Read every value below as a machine-learned estimate of what the stated method would give, not as a calculation or measurement. Some random noise has been added.

System: interstitial Ag at the interface that Si(110) forms with Ta3Au (remark: an idealized interface); functional: ML-estimated r2SCAN; interface segregation energy: -2.55 eV.
System: one Pt atom in an interstitial position at the buried interface of amorphous Tm0.9Zn0.1O1.45-covered Ge(001) (remark: an idealized interface; a learned potential made the glass); functional: ML-estimated r2SCAN; segregation energy per atom (most stable interface position minus a position inside the semiconductor): about -0.5 eV.
The table lists the ML-estimated r2SCAN bulk-to-interface segregation energy for the VGe2/Ge(110) heterointerface hosting the Ag interstitial (remark: an idealized interface) as -1.90 eV.
The interface segregation energy for Se substituting for Si placed at the TiRu-on-Si(001) interface (remark: an idealized interface), according to ML-estimated r2SCAN, is -1.8 eV.
What does ML-estimated r2SCAN give for the segregation energy per atom (most stable interface position minus a position inside the semiconductor) of the Fe interstitial at the boundary between Ge(110) and a film of AuCu (remark: an idealized interface)? -1.8 eV.
ML-estimated r2SCAN predicts the segregation energy (final minus initial energy as the dopant leaves the semiconductor interior for the best interface site) for an interface between Hf3Ge2 and Si(001) containing substitutional Ga (remark: an idealized interface) to be -1.1 eV.
The entry for the B-on-Si substitution at the interface that Si(110) forms with GdSi2 (remark: an idealized interface) records the ML-estimated r2SCAN segregation energy per dopant atom as -0.8 eV.
With exchange and correlation described by ML-estimated r2SCAN, the segregation energy (best interface site versus semiconductor bulk, negative values favour pile-up) for the amorphous Al0.5Ca0.5O0.91N0.23/Si3Ge(001) interface with the Zn-on-Si substitution (remark: an idealized interface; a learned potential made the glass) is -0.5 eV.
If ML-estimated r2SCAN is used for an interstitial Cr atom at the boundary between Si(001) and a film of YPd3 (relaxed from COD 1522384) (remark: an idealized interface), the resulting segregation energy per atom (most stable interface position minus a position inside the semiconductor) is -1.8 eV.
Method: ML-estimated r2SCAN; property: interfacial segregation energy; structure: Cl at an interstitial site at the boundary between Si(001) and a film of amorphous Zr0.7La0.3O1.85 (remark: an idealized interface; a learned potential made the glass); value: -4.18 eV.
Modelling an interface between Y5Si3 and Ge(001) containing the Mn interstitial (remark: an idealized interface) with ML-estimated r2SCAN, one finds that the segregation energy (best interface site versus semiconductor bulk, negative values favour pile-up) is about -2.8 eV.
Based on ML-estimated r2SCAN, the interface segregation energy for an extra Ta atom between lattice sites in the interfacial region of K/Si(001) (remark: an idealized interface) is estimated at -1.5 eV.
The short answer is that the ML-estimated r2SCAN energy of segregation (dopant at the optimal interface site minus dopant in the semiconductor) for an extra C atom between lattice sites at the TiPt3 (relaxed from COD 1539263)/Si(111) interface (remark: an idealized interface) is -3.5 eV.
Based on ML-estimated r2SCAN, the bulk-to-interface transfer energy (dopant energy at the best interface site minus that in the semiconductor) for the Ga-on-Ge substitution at the interface between amorphous Sc0.9Si0.1O1.55 and Ge(001) (remark: an idealized interface; a learned potential made the glass) is estimated at -0.34 eV.
The interfacial segregation energy (energy at the preferred interface site, taking the semiconductor interior as zero) obtained with ML-estimated r2SCAN for Mg at a site normally held by Si at the V3Si (A15)/Si(110) interface (remark: an idealized interface) is -2.57 eV.
